| crystal | space group | system | theory | remark | result |
|---|---|---|---|---|---|
| amorphous strontium hafnium silicon oxide (Hf/(Sr+Hf+Si) = 0.36, Si/(Sr+Hf+Si) = 0.25) | - | - | ML-r2SCAN+rVV10 | a learned potential made the glass | modulus of elasticity 79 GPa |
| Bi<sub>3</sub>RbO<sub>4</sub>Br<sub>2</sub> | Amm2 | - | ML-HSE06 | - | predicted bandgap energy 3.3 eV |
| Sn<sub>4</sub>ZnPd<sub>3</sub>Sc<sub>2</sub> | P-4m2 | - | ML-r²SCAN | - | predicted bandgap energy 0.0 eV |
| ScB(0 1 1) | Cmcm | - | ML-r2SCAN+rVV10 | - | surface formation energy 2.0 J/m² |
| Ga<sub>0.25</sub>Al<sub>0.75</sub>As/Al<sub>0.625</sub>Ga<sub>0.375</sub>As<sub>0.6875</sub>P<sub>0.3125</sub> heterostructure, coherently strained to (001)-oriented Si<sub>0.03</sub>Ge<sub>0.97</sub> | - | - | ML-HSE06 + spin-orbit coupling | this method failed a lab check | barrier height for electrons going from Al<sub>0.75</sub>Ga<sub>0.25</sub>As to Al<sub>0.625</sub>Ga<sub>0.375</sub>As<sub>0.6875</sub>P<sub>0.3125</sub> -0.1 eV |
| Ca<sub>0.5</sub>Sr<sub>0.5</sub>ZrO<sub>3</sub>/PbTi<sub>0.5</sub>Hf<sub>0.5</sub>O<sub>3</sub> heterostructure, coherently strained to (001)-oriented BaSnO<sub>3</sub> | - | - | an ML model of a dielectric-dependent hybrid + spin-orbit coupling | this method failed a lab check | barrier height for holes going from Sr<sub>0.5</sub>Ca<sub>0.5</sub>ZrO<sub>3</sub> to PbHf<sub>0.5</sub>Ti<sub>0.5</sub>O<sub>3</sub> -1.3 eV |
| CeSb<sub>3</sub>O<sub>9</sub> | C2/m | - | ML-r2SCAN+U | - | predicted bandgap energy 0.3 eV |
| ZnNi<sub>5</sub>Co<sub>4</sub> | P-6m2 | neutral v<sub>Ni</sub>, under nickel-rich conditions | ML-r²SCAN | - | defect formation energy 1.4 eV |
| Ca3MoTe5 | Pmn21 | - | ML-r²SCAN | - | predicted bandgap energy 0.0 eV |
| Ba<sub>3</sub>TeO<sub>6</sub> | I4<sub>1</sub>/a | - | ML-r²SCAN | - | orientation-averaged linear expansion coefficient α(300 K) 11 ppm/K |
| Sr0.5Pb0.5Hf0.75Ge0.25O3/LaScO3 on BaSnO3(001) | - | - | an ML model of a dielectric-dependent hybrid + spin-orbit coupling | this method failed a lab check | barrier height for holes going from Sr<sub>0.5</sub>Pb<sub>0.5</sub>Hf<sub>0.75</sub>Ge<sub>0.25</sub>O<sub>3</sub> to LaScO<sub>3</sub> 0.6 eV |
| FeSi<sub>3</sub>SnGe<sub>3</sub>S<sub>12</sub> | P1 | - | ML-r²SCAN | - | low-frequency dielectric constant 15 |
| ZnPdZr(11-22) | P-62c | - | ML-r²SCAN | - | fluorine adsorption energy calculated with the r²SCAN functional -2.5 eV |
| TaNi3 on BP(001) | - | - | ML-r2SCAN with HSE06 band edges | this method failed a lab check | n-type Schottky barrier height 1.3 eV |
| Cu<sub>2</sub>Mn<sub>2</sub>C(11-20) | P-3m1 | - | ML-r²SCAN | - | work function φ 4.3 eV |
| In<sub>4</sub>Gd<sub>2</sub>O<sub>9</sub>(1 0 0) | Pbam | - | ML-r²SCAN | - | E<sub>vac</sub> − E<sub>VBM</sub> 5.5 eV |